Estimated by a model fitted to DFT

Calculations on Pm-3m FeNi3(111) on I41/amd Sn(110) with estimated r2SCAN+rVV10 yield a work of interfacial separation of 2.6 J/m^2.
With estimated r2SCAN+rVV10, we obtain for LaNi₂(110) [Fd-3m]/ScS(100) [Fm-3m] a work of interfacial separation of 1.7 J/m^2.
Calculations on CuAu₃(111) [Pm-3m]/Pd₂Ge(11-21) [P-62m] with estimated r2SCAN+rVV10 yield a work of interfacial separation of 2.4 J/m^2.
With estimated r2SCAN+rVV10, we obtain for Pm-3m LaCd(110) on P-1 Mg2V2O7(001) (remark: this method failed a lab check: work of separation) a work of interfacial separation of 1.7 J/m^2.
Calculations on Pt₂Ge(10-11) [P-62m]/Nb₃S₄(10-10) [P6₃/m] with estimated r2SCAN+rVV10 yield a work of interfacial separation of 2 J/m^2.
Calculations on the valentinite-structured Sb₂O₃(100)/Rh(001) interface with estimated r2SCAN+rVV10 (remark: this method failed a lab check: a work of adhesion's change between two substrates) yield a work of separation (WoS) of 1.1 J/m^2.
Calculations on Ru(10-10) [P6₃/mmc]/BaI₂(001) [Pnma] with estimated r2SCAN+rVV10 (remark: this method failed a lab check: work of separation) yield a work of interfacial separation of 1.2 J/m^2.
With estimated r2SCAN+rVV10, we obtain for VIr₃(110) [Pm-3m]/OsSb₂(110) [Pnnm] (remark: this method failed a lab check: work of separation) a work of interfacial separation of 2.9 J/m^2.